In place of calculations or measurements, all entries below give a machine-learned model's estimate of what the named method would yield. Some random noise has been added.

Note on a pair of adjacent defects in zinc-blende GaSb comprising Si occupying one Sb site and a single Nb interstitial: pairing energy (isolated neutral defects minus neutral pair, positive if bound) with estimated HSE06 is 1.3 eV.
The defect binding energy (pair and separate parts all uncharged, positive means bound) that estimated HSE06 assigns to the first-neighbour pair formed by the Hf_Ge substitutional defect and a single O vacancy in quartz-type GeO2 is -0.18 eV.
The short answer is that the estimated HSE06 neutral-pair binding energy for a pair of adjacent defects in hexagonal La2O3 comprising an interstitial N atom and one C atom in place of a host O atom is 4.67 eV.
Based on estimated HSE06, the binding energy (drop in energy from two distant neutral defects to one neutral pair) for a defect pair in GaP (F-43m) with Br at a site normally held by P next to the Ti_i defect is estimated at 0.1 eV.
When the Zr-on-Te substitution and a single Mo vacancy on neighbouring sites in monolayer MoTe2 is treated with estimated HSE06, the pair dissociation energy (energy needed to split the neutral pair into isolated neutral defects) is 3.11 eV.
In estimated HSE06, the neutral-pair binding energy (positive when the pair is more stable than its separate neutral parts) associated with a defect pair in zinc-blende ZnS with the Ag-on-Zn substitution next to a vacant Zn site is -0.37 eV.
If estimated HSE06 is used for a complex of substitutional Na on the Sr site and the Te-on-O substitution at nearest-neighbour separation in tetragonal SrTiO3, the resulting association energy (energy released on pairing, with all species neutral) is 1.5 eV.
In the estimated HSE06 description of a complex of the Nb_i defect and a single vanadium interstitial at nearest-neighbour separation in Y2O3 (Ia-3), the neutral-pair binding energy (positive when the pair is more stable than its separate neutral parts) is 1.6 eV.
The estimated HSE06 functional places the pairing energy (isolated neutral defects minus neutral pair, positive if bound) for rock-salt MgO containing one Ag atom in an interstitial position and an interstitial Hf atom as nearest neighbours at 4.1 eV.
The estimated HSE06 prediction for the neutral binding energy (referenced to the two isolated neutral defects, positive if pairing is favoured) of the nearest-neighbour pair of As substituting for O and an interstitial Cl atom in ZrSiO4 is 2.95 eV.
The pair binding energy (energy of the isolated neutral defects minus that of the neutral pair) that estimated HSE06 assigns to a single Fe atom replacing W paired with Al on the W sublattice at nearest-neighbour distance in bulk 2H-WSe2 is 0.8 eV.
In estimated HSE06, the neutral complex binding energy associated with Si3N4 with one C atom in place of a host Si atom sitting right next to the Pt_Si substitutional defect is 1.39 eV.
Note on a single S interstitial with the Li_Cu substitutional defect as its nearest neighbour in Cu2O (Pn-3m) (remark: all defects neutral): binding energy with estimated HSE06 is 0.8 eV.
This section concerns the V_O defect and the Bi_O substitutional defect on neighbouring sites in Cu2O, whose pairing energy (isolated neutral defects minus neutral pair, positive if bound) in estimated HSE06 is 0.9 eV.
At the estimated HSE06 level, the neutral-pair binding energy for one Ta atom in an interstitial position and B at a site normally held by Ti side by side in anatase TiO2 is about 4.65 eV.
